Values estimated by a neural network (not first-principles results).

crystal; space group; case; method; remark; result
AgHgAs3P; R3m; (11-20) surface, from the bulk band edges; ML-HSE; -; ionization potential 5.12 eV
amorphous Zn61Al27Ga12 oxide; -; -; ML-r2SCAN+rVV10; a learned potential made the glass; formation energy -2.11 eV/atom
Cd0.4375Zn0.5625Se–In0.6875Al0.125Ga0.1875As heterointerface, strained to InAs (110); -; -; ML-HSE06 + spin-orbit coupling; this method failed a lab check; hole barrier from the first layer into the second -0.75 eV
K3Cu2HP4O14; P-1; -; ML-r²SCAN; -; formation energy -2.11 eV per atom
CuV3O(PO4)3; P2_1; -; ML-r2SCAN+U; -; mean electron effective mass 8.1 electron masses
Al2SeO6; Pnnm; -; ML-r2SCAN+rVV10; -; mean electron effective mass 0.63 electron masses
RuAl(100) (Pm-3m) on top of PtO2(110) (Pnnm); -; -; ML-r2SCAN+rVV10 with HSE06 band edges; this method failed a lab check; electron barrier 0.96 eV
Al8SbAs7; F-43m; As and Sb on each other's sites, charge: 0; ML-r2SCAN+rVV10; -; energy to exchange two nearby atoms -0.32 eV
(21-31) Hf3BeB5 surface; P-62m; -; ML-r²SCAN; -; work function 4.05 eV
SrNi2As3; Cmcm; -; ML-r²SCAN; -; shear modulus 26.9 GPa
Na(110) (Im-3m) on a Zn2PN3(100) (Cmc2_1) substrate; -; -; ML-r2SCAN+rVV10; this method failed a lab check; work of separation 0.87 J/m²
melt-quenched amorphous Al-Si-Ti-O (cation ratio Al:Si:Ti = 50:43:7); -; -; ML-r2SCAN+rVV10; a learned potential made the glass; Young's modulus 97 GPa
(100) MgP2 surface; C2/c; -; ML-r2SCAN+rVV10; -; ionization potential 4.37 eV
LiCa3Ge4; Cmcm; -; ML-r²SCAN; -; mean linear thermal expansion at 300 K 17.2 ppm/K
LiSc3Ru2; Pm; -; ML-r²SCAN; -; estimated band gap 0.00 eV
FeAgZn6; P4/mmm; -; ML-r²SCAN; -; resistivity at 300 K 16.3 μΩ cm
melt-quenched amorphous arsenic-tellurium-selenium-sulfur (39 at.% As, 19 at.% Te, 37 at.% Se and 5 at.% S); -; -; ML-r²SCAN; a learned potential made the glass; static dielectric constant 14.7
ZrNi2Ga/β-Ga2O3(001); -; -; ML-r2SCAN with HSE06 band edges; this method failed a lab check; electron barrier 0.05 eV
sodium octafluorotantalate; P6_3mc; -; ML-r²SCAN; -; static dielectric constant 6.25
amorphous Si0.6P0.4O1.6N0.4 on GaN; -; -; ML-r2SCAN with hybrid band edges; "a learned potential made the glass; this method failed a lab check"; electron barrier 3.97 eV
melt-quenched amorphous Hf26.6Y8.1Ti2.2O49.1N13.9; -; -; ML-r2SCAN+rVV10; a learned potential made the glass; Young's modulus 144 GPa
ScTi2B6; P6/mmm; (11-26) surface; ML-r²SCAN; -; work function 4.04 eV
ordered Ti0.8Hf0.2O2; Cmm2; -; ML-r²SCAN; -; estimated band gap 2.42 eV
Sb; R-3m; dilute V solute; ML-r2SCAN+rVV10; -; heat of solution from its element 1.04 eV